Output of a DFT surrogate (not simulated directly):

Crystal; Symmetry; System; Theory; Ionization energy [eV]
InVO4; I41/a; (101) surface, from the bulk band edges; ML-r2SCAN meta-GGA; 7.37
Sr2CaWO6; Fm-3m; (100) surface, from the bulk band edges; ML-HSE06 hybrid DFT; 5.74
SnSrBaSe4(010) surface; Ama2; from the bulk band edges; ML-HSE06 hybrid DFT; 4.84
Cu4OF6; P42/nmc; (100) surface, from the bulk band edges; ML-r2SCAN+U; 7.11
Mg9CuO10(101) surface; C2/m; from the bulk band edges; ML-r2SCAN meta-GGA; 3.99
TcAgO3(0001) surface; R-3; from the bulk band edges; ML-HSE06 hybrid DFT; 5.10
Zr3HfBa3Ge5O21(10-2) surface; P-1; from the bulk band edges; ML-HSE06 hybrid DFT; 7.85
ordered Sr0.5Ca0.5F2(01-12) surface; R-3m; from the bulk band edges; ML-HSE06 hybrid DFT; 9.25